# Surrogate-model predictions for real and hypothetical materials

Calculations on amorphous As69Ta24Y7 oxynitride with 6% N with an ML model of a learned potential yield a density of 4.73 g/cm³. Calculations on Ba2Gd2DyCu9Pb4O21 (Pmmm) with ML-r2SCAN yield a bulk modulus K of 127 GPa. Calculations on Mg$_8$Ga$_{15}$AlSi$_8$As$_{32}$(103) surface (I$\bar{4}$, no. 82) with ML-r2SCAN yield a surface energy σ of 0.82 J m-2. With ML-r2SCAN+rVV10 with HSE06 band edges, we obtain for CoAl(110)/CaF$_2$(111) a barrier height Φ$_{Bn}$ of 3.54 eV. Calculations on Cu3HgTe2 (C2/m) with ML-r2SCAN+rVV10 yield a formation enthalpy of -0.02 eV per atom. With ML-r2SCAN, we obtain for Li$_2$SrS$_2$ (I4/mmm, no. 139) a bulk modulus K of 46.3 GPa. With ML-r2SCAN, we obtain for InAlS$_2$ (P3m1, no. 156) a predicted electronic band gap of 1.36 eV. Calculations on Tl(0001)/OsO$_2$(101) with ML-r2SCAN+rVV10 (remark: this method failed a lab check) yield a work of interfacial separation per unit area of 1.21 J m-2. Calculations on Ga$_{i}$ diffusion in SrSc$_2$Ga$_4$ (Immm, no. 71) (path: the easiest) with ML-r2SCAN on a learned potential's paths yield an E$_m$ of 0.51 eV. Calculations on LaHf$_6$Mg$_3$N$_{12}$(10$\bar{3}$) surface (P2/m, no. 10) with ML-LDA yield a surface energy σ of 1.21 J m-2. Calculations on CaHg$_7$Zn$_8$S$_{16}$(001) surface (P1, no. 1) with ML-r2SCAN+rVV10 yield a surface energy σ of 0.50 J m-2. With ML-r2SCAN+rVV10, we obtain for K3Sr2NpS6 (P21/c) (remark: without LO-TO splitting) a highest optical phonon frequency at Γ of 292 cm⁻¹. Calculations on an Al$_{0.625}$Ga$_{0.375}$As$_{0.0625}$Sb$_{0.9375}$/MgS$_{0.4375}$Te$_{0.5625}$ heterostructure, pseudomorphic on GaP(110) with ML-HSE06+SOC (remark: this method failed a lab check) yield a VBO (Al$_{0.625}$Ga$_{0.375}$As$_{0.0625}$Sb$_{0.9375}$ relative to MgS$_{0.4375}$Te$_{0.5625}$) of 1.57 eV. Calculations on RbNp$_3$Mo$_2$H$_2$O$_{11}$(010) surface (Cm, no. 8) with ML-r2SCAN+rVV10 yield a surface energy σ of 1.37 J m-2. Calculations on AlP$_3$O$_9$ (P2$_1$/c, no. 14) with ML-r2SCAN yield an effective mass (holes) of 8.1 m_0. Calculations on RaThInP$_3$(101) surface (Cmcm, no. 63) with ML-r2SCAN yield a surface energy σ of 0.65 J m-2.